Machine-learning estimates, not calculations

KF (100) (Fm-3m) with a RbBr (100) (Fm-3m) overlayer by estimated r2SCAN+rVV10 -> work of separation per unit area 0.21 J m-2
Ba2ZnN2 (110) (I4/mmm) with a LiI (110) (Fm-3m) overlayer by estimated r2SCAN+rVV10 -> work of separation per unit area 0.48 J m-2
R-3 ZnPtF6(01-12) on I4/mmm Sr4P2O(101) by estimated r2SCAN+rVV10 -> work of separation per unit area 1.52 J m-2
Fm-3m Pt(100) on Fm-3m TmN(100) by estimated r2SCAN+rVV10 (remark: this method failed a lab check: work of separation) -> work of separation per unit area 2.86 J m-2
R-3m Ti5Al2C3(0001) on P6/mmm LaGa2(0001) by estimated r2SCAN+rVV10 -> work of separation per unit area 3.57 J m-2
NdBO3 (101) (Pnma) with a NaH (100) (Fm-3m) overlayer by estimated r2SCAN+rVV10 -> work of separation per unit area 0.56 J m-2
P6/mmm SrPd5(10-10) on P6/mmm CoSn(10-10) by estimated r2SCAN+rVV10 -> work of separation per unit area 3.58 J m-2
TiGe2 (111) (Fddd) with a CoSn2 (100) (I4/mcm) overlayer by estimated r2SCAN+rVV10 -> work of separation per unit area 1.6 J m-2
TiO2 (101) (P4_2/mnm) with a Tm (0001) (P6_3/mmc) overlayer by estimated r2SCAN+rVV10 (remark: this method failed a lab check: work of separation) -> work of separation per unit area 3.27 J m-2
Bi12GeO20 (110) (I23) with a Bi12SiO20 (110) (I23) overlayer by estimated r2SCAN+rVV10 -> work of separation per unit area 1.28 J m-2
Ba3SiO5 (112) (I4/mcm) with a Cu (110) (Fm-3m) overlayer by estimated r2SCAN+rVV10 (remark: this method failed a lab check: work of separation) -> work of separation per unit area 0.57 J m-2
Ba2ZrO4 (001) (I4/mmm) with a ZrGe2 (010) (Cmcm) overlayer by estimated r2SCAN+rVV10 (remark: this method failed a lab check: work of separation) -> work of separation per unit area 0.89 J m-2
V3B2 (100) (P4/mbm) with a TbHg (100) (Pm-3m) overlayer by estimated r2SCAN+rVV10 -> work of separation per unit area 3.69 J m-2
LuRh2 (110) (Fd-3m) with a RuAl (100) (Pm-3m) overlayer by estimated r2SCAN+rVV10 -> work of separation per unit area 4.47 J m-2
ZrSi2 (010) (Cmcm) with a LuS (100) (Fm-3m) overlayer by estimated r2SCAN+rVV10 -> work of separation per unit area 3.43 J m-2
Sr (10-10) (P6_3/mmc) with a Rh (111) (Fm-3m) overlayer by estimated r2SCAN+rVV10 -> work of separation per unit area 2.83 J m-2
BaWO4 (001) (I4_1/a) with a NdHg (100) (Pm-3m) overlayer by estimated r2SCAN+rVV10 (remark: this method failed a lab check: work of separation) -> work of separation per unit area 1.21 J m-2
Pm-3m TmMg(110) on Pnma GdAlO3(100) by estimated r2SCAN+rVV10 (remark: this method failed a lab check: work of separation) -> work of separation per unit area 2.08 J m-2
NbRh3 (100) (Pm-3m) with a Pd (111) (Fm-3m) overlayer by estimated r2SCAN+rVV10 -> work of separation per unit area 5.07 J m-2
CdP2 (100) (Pna2_1) with an YSi2 (10-10) (P6/mmm) overlayer by estimated r2SCAN+rVV10 (remark: this method failed a lab check: work of separation) -> work of separation per unit area 0.75 J m-2
P63/mmc Cd(0001) on P63/mcm Sc5Si3(10-10) by estimated r2SCAN+rVV10 -> work of separation per unit area 2.11 J m-2
IrO2 (101) (P4_2/mnm) with a Pt (111) (Fm-3m) overlayer by estimated r2SCAN+rVV10 -> work of separation per unit area 2.23 J m-2
Pmmn TaNi3(001) on I41/amd ScVO4(110) by estimated r2SCAN+rVV10 (remark: this method failed a lab check: work of separation) -> work of separation per unit area 1.5 J m-2
PtS (101) (P4_2/mmc) with a ZrSi2 (021) (Cmcm) overlayer by estimated r2SCAN+rVV10 (remark: this method failed a lab check: work of separation) -> work of separation per unit area 2.06 J m-2
ScAlN2 (010) (Pmc2_1) [wurtzite (10-10)] with a SmRh (111) (Pm-3m) overlayer by estimated r2SCAN+rVV10 (remark: this method failed a lab check: work of separation) -> work of separation per unit area 2.46 J m-2
Pm-3m TiRe(100) on R3m CsGeI3(11-20) by estimated r2SCAN+rVV10 (remark: this method failed a lab check: work of separation) -> work of separation per unit area 1.85 J m-2
CoAl (110)–B-type pentoxide-type Nb2O5 (110) interface by estimated r2SCAN+rVV10 (remark: this method failed a lab check: a work of adhesion's change between two substrates) -> interface separation energy 1.24 J m-2
MgSe2 (100) (Pa-3) with a TiC (100) (Fm-3m) overlayer by estimated r2SCAN+rVV10 (remark: this method failed a lab check: work of separation) -> work of separation per unit area 0.6 J m-2
Pb (111)–C (110) (diamond type) interface by estimated r2SCAN+rVV10 (remark: this method failed its lab check) -> interface separation energy 2.14 J m-2
AgScO2 (0001) (R-3m) with a PrHg (110) (Pm-3m) overlayer by estimated r2SCAN+rVV10 (remark: this method failed a lab check: work of separation) -> work of separation per unit area 2.68 J m-2
SiO2 (110) (I-42d) with an AlN (11-20) (P6_3mc) overlayer by estimated r2SCAN+rVV10 -> work of separation per unit area 1.85 J m-2
ScSb (100) (Fm-3m) with a Ti5Al2C3 (0001) (R-3m) overlayer by estimated r2SCAN+rVV10 -> work of separation per unit area 2.71 J m-2